1. rhombohedral GeTe(11-20)/YScO3(100) heterointerface: ML-r²SCAN+rVV10 with HSE06 band edges valence band offset Ev(GeTe) − Ev(YScO3) 3.59 eV